Approximate values from a learned model (not first-principles results)

| Crystal | Space group | Functional | Reflectance trough wavelength [nm] |
|---|---|---|---|
| BaAuAl₂ | R3̄m, no. 166 | ML-DFT (r2SCAN) | 513 |
| Sc2Pd2Ag | C2/c | ML-DFT (r2SCAN) | 452 |
| In8Ag3Bi3Mo2 | P3m1 | ML-DFT (r2SCAN) | 559 |
| Ge₄FeIr₅ | P4/mmm, no. 123 | ML-DFT (r2SCAN) | 530 |
| SrMg₂Rh₂C | P4/mmm, no. 123 | ML-DFT (r2SCAN) | 560 |
| CaAuGe | F4̄3m, no. 216 | ML-DFT (r2SCAN) | 568 |
| Ni2PtGe4 | R-3m | ML-DFT (r2SCAN) | 576 |
| SrLaAuSi3 | Fmmm | ML-DFT (r2SCAN) | 534 |
| HfPd2Al | Fm-3m | ML-DFT (r2SCAN) | 480 |
| Si₂BiS | R3̄m, no. 166 | ML-DFT (r2SCAN) | 525 |
| Fe3SiMo4Ru5 | I-42m | ML-DFT (r2SCAN) | 550 |
| Be₃HgIr₆Pt₂Au₈ | P6̄m2, no. 187 | ML-DFT (r2SCAN) | 495 |
| SrSc₄Pb₃O₄ | Pmm2, no. 25 | ML-DFT (r2SCAN) | 591 |
| VPdCu | Imm2 | ML-DFT (r2SCAN) | 595 |
| La2MgZr2InPt4 | P-1 | ML-DFT (r2SCAN) | 442 |
| LaAlRu₂ | P4/mmm, no. 123 | ML-DFT (r2SCAN) | 541 |
| LaYNi2B2N2 | P4mm | ML-DFT (r2SCAN) | 593 |
| Y₃Zr₂Pd₃In | P2₁/m, no. 11 | ML-DFT (r2SCAN) | 424 |
| V4CrFe5 | P4/mmm | ML-DFT (r2SCAN) | 562 |
| Ca₂TiB₂MoC | C2/m, no. 12 | ML-DFT (r2SCAN) | 486 |
| Ba₁₅Na₈Ge₂AsPt₄ | P4̄, no. 81 | ML-DFT (r2SCAN) | 456 |
| Co₂Pd₉Cu | P4/mmm, no. 123 | ML-DFT (r2SCAN) | 472 |
| SrGa₃ | P6₃/mmc, no. 194 | ML-DFT (r2SCAN) | 484 |
| La3TiPd12 | P4/mmm | ML-DFT (r2SCAN) | 463 |
| BaPt₄Ge₃ | P4/mmm, no. 123 | ML-DFT (r2SCAN) | 453 |
| La₃Ni₂Ru₂Si₄ | Immm, no. 71 | ML-DFT (r2SCAN) | 539 |
| Sc3Ga4Al7 | C2/m | ML-DFT (r2SCAN) | 492 |
| Nb2FeNiTe2 | Amm2 | ML-r²SCAN+rVV10 | 517 |
| Mg6Nb2Co4CuO2 | Fm-3m | ML-DFT (r2SCAN) | 558 |
| MnCoPb | R3̄, no. 148 | ML-DFT (r2SCAN) | 512 |
| Ta₃W₂Mo₄ | P3̄m1, no. 164 | ML-DFT (r2SCAN) | 440 |
| CoRh₂Pd | R3m, no. 160 | ML-DFT (r2SCAN) | 435 |